Sc6RhCu2 in Immm; ML-r2SCAN; predicted band-gap energy: 0.0 eV